A fitted model's guesses for known or invented materials (not first-principles results).

We ran ML-r²SCAN+rVV10 on single-layer α-In2Se3 (tetrahedral In down)/HfSiS and found that its unrelaxed W_sep is 0.29 J m-2.
When monolayer WS2 on HfN(100) is calculated with ML-r²SCAN+rVV10, the unrelaxed W_sep is 1.25 J m-2.
We ran ML-r²SCAN+rVV10 on single-layer arsenene/IrO2 (110) and found that its unrelaxed W_sep is 2.10 J m-2.
We ran ML-r²SCAN+rVV10 on single-layer MoS2/Cu3Au (111) and found that its unrelaxed W_sep is 0.84 J m-2.
We ran ML-r²SCAN+rVV10 on single-layer WS2/Bi (01-12) and found that its unrelaxed W_sep is 0.34 J m-2.
We ran ML-r²SCAN+rVV10 on single-layer SnO/CuZn (110) and found that its unrelaxed W_sep is 0.91 J m-2.
When single-layer MoTe2/Ag (110) is calculated with ML-r²SCAN+rVV10, the unrelaxed W_sep is 0.80 J m-2.
We ran ML-r²SCAN+rVV10 on monolayer GaTe on Tl(10-10) and found that its unrelaxed W_sep is 0.34 J m-2.
When single-layer BiOCl/VN (100) is calculated with ML-r²SCAN+rVV10, the unrelaxed W_sep is 0.42 J m-2.
When single-layer PtTe2/NbS2 is calculated with ML-r²SCAN+rVV10, the unrelaxed W_sep is 0.40 J m-2.
When monolayer SnSe2 on Au(110) is calculated with ML-r²SCAN+rVV10, the unrelaxed W_sep is 0.99 J m-2.
We ran ML-r²SCAN+rVV10 on single-layer PtS2/Ag (110) and found that its unrelaxed W_sep is 0.93 J m-2.
We ran ML-r²SCAN+rVV10 on monolayer MoSSe (S side down) on VS2 and found that its unrelaxed W_sep is 0.34 J m-2.
When single-layer BiOI/In (001) is calculated with ML-r²SCAN+rVV10, the unrelaxed W_sep is 0.30 J m-2.
We ran ML-r²SCAN+rVV10 on monolayer GaTe on Ni(111) and found that its unrelaxed W_sep is 1.14 J m-2.
We ran ML-r²SCAN+rVV10 on single-layer antimonene/TiC (100) and found that its unrelaxed W_sep is 0.60 J m-2.